Machine-learning estimates, not calculations

ML-predicted r2SCAN+rVV10 gives a hexagonal LaGa2(0001)/enargite-type Cu3PSe4(010) junction (remark: this method failed a lab check: work of separation) a work of separation (WoS) of 2.74 J/m^2. ML-predicted r2SCAN+rVV10 gives a hexagonal NdGa2(10-12)/rock-salt NdS(100) junction a work of separation (WoS) of 1.55 J/m^2. ML-predicted r2SCAN+rVV10 predicts that a rhombohedral YOF(0001)/orthorhombic SrZnO2(100) junction has a work of separation (WoS) of 0.46 J/m^2. ML-predicted r2SCAN+rVV10 gives a MAX-phase Ti2GaN(0001)/orthorhombic Ba5Sb4(201) junction (remark: this method failed a lab check: work of separation) a work of separation (WoS) of 2.04 J/m^2. ML-predicted r2SCAN+rVV10 gives a fcc Rh(110)/tetragonal CuAlSe2(101) junction (remark: this method failed a lab check: work of separation) a work of separation (WoS) of 2.34 J/m^2. ML-predicted r2SCAN+rVV10 gives Fm-3m LaS(100) on Fm-3m NaBr(100) (remark: this method failed a lab check: work of separation) a work of separation (WoS) of 0.84 J/m^2. ML-predicted r2SCAN+rVV10 gives C2/c LuNbO4(010) on Fm-3m Rb2TeCl6(100) a work of separation (WoS) of 0.3 J/m^2. ML-predicted r2SCAN+rVV10 gives Ce(111)/B-terminated ScB2(0001) (remark: this method has passed no lab check, and failed one on pairs that react) an interfacial cleavage energy of 5.7 J/m^2. ML-predicted r2SCAN+rVV10 gives a trigonal AlPO4(0001)/cubic SrCl2(111) junction a work of separation (WoS) of 0.89 J/m^2. ML-predicted r2SCAN+rVV10 gives a fcc Al(100)/hexagonal YGa2(10-11) junction a work of separation (WoS) of 1.96 J/m^2. ML-predicted r2SCAN+rVV10 predicts that a CsCl-type NdHg(110)/monoclinic TaAs2(10-1) junction has a work of separation (WoS) of 1.99 J/m^2. ML-predicted r2SCAN+rVV10 gives P63/mmc Tl(10-10) on Fm-3m InTe(111) a work of separation (WoS) of 0.71 J/m^2. ML-predicted r2SCAN+rVV10 predicts that a chalcopyrite CaGeN2(001)/orthorhombic Ag2O3(010) junction has a work of separation (WoS) of 3.55 J/m^2. ML-predicted r2SCAN+rVV10 predicts that I4/mmm Ba3In2O6(001) on P-3m1 Ba5Ta4O15(0001) has a work of separation (WoS) of 0.81 J/m^2. ML-predicted r2SCAN+rVV10 predicts that Au(001) on V-ended V3Si(111) (A15 structure) (remark: this method has passed no lab check, and failed one on pairs that react) has an interfacial cleavage energy of 3.59 J/m^2. ML-predicted r2SCAN+rVV10 gives a hexagonal Nb3S4(11-20)/cubic PbTe(100) junction (remark: this method failed a lab check: work of separation) a work of separation (WoS) of 0.35 J/m^2. ML-predicted r2SCAN+rVV10 gives a rhombohedral PtTe(0001)/tetragonal CuInSe2(101) junction (remark: this method failed a lab check: work of separation) a work of separation (WoS) of 0.39 J/m^2. ML-predicted r2SCAN+rVV10 predicts that a tetragonal CuAl2(110)/cubic PbS(110) junction (remark: this method failed a lab check: work of separation) has a work of separation (WoS) of 1.05 J/m^2. ML-predicted r2SCAN+rVV10 predicts that an α-Pt2Si(100)/rhombohedral CaSnF6(01-12) junction (remark: this method failed a lab check: work of separation) has a work of separation (WoS) of 0.47 J/m^2. ML-predicted r2SCAN+rVV10 predicts that a tetragonal MnIr(101)/tetragonal CoPt(001) junction has a work of separation (WoS) of 4.67 J/m^2. ML-predicted r2SCAN+rVV10 predicts that a bcc Mo(111)/tetragonal TaP(101) junction has a work of separation (WoS) of 3.87 J/m^2. ML-predicted r2SCAN+rVV10 gives an orthorhombic YSi(001)/α-Pa(110) junction a work of separation (WoS) of 2.7 J/m^2. ML-predicted r2SCAN+rVV10 predicts that a cubic InP(111)A/zinc-blende ZnTe(111)B junction has a work of separation (WoS) of 1.42 J/m^2. ML-predicted r2SCAN+rVV10 predicts that R-3c NaNO3(10-11) on Pna21 CdP2(110) has a work of separation (WoS) of 0.48 J/m^2. ML-predicted r2SCAN+rVV10 gives an orthorhombic BaI2(001)/rock-salt NaI(100) junction a work of separation (WoS) of 0.25 J/m^2. ML-predicted r2SCAN+rVV10 predicts that P-1 Fe3Al2Si3(001) on Fddd RuGa2(001) has a work of separation (WoS) of 3.21 J/m^2. ML-predicted r2SCAN+rVV10 predicts that an orthorhombic LaRh(001)/cubic V3Ge(111) junction has a work of separation (WoS) of 3.16 J/m^2. ML-predicted r2SCAN+rVV10 predicts that P213 PdGa(110) on P-31m Li2ZrF6(20-21) (remark: this method failed a lab check: work of separation) has a work of separation (WoS) of 0.21 J/m^2. ML-predicted r2SCAN+rVV10 gives a hexagonal PbI2(0001) [4H polytype]/hexagonal GaS(0001) junction a work of separation (WoS) of 0.15 J/m^2. ML-predicted r2SCAN+rVV10 gives a cubic AlP(100)/hexagonal TlInS2(0001) junction a work of separation (WoS) of 0.35 J/m^2. ML-predicted r2SCAN+rVV10 predicts that a tetragonal TiAl3(101)/cubic LaZn(111) junction has a work of separation (WoS) of 2.75 J/m^2. ML-predicted r2SCAN+rVV10 gives P6222 TaGe2(0001) on I41/a HfGeO4(103) (remark: this method failed a lab check: work of separation) a work of separation (WoS) of 1.83 J/m^2.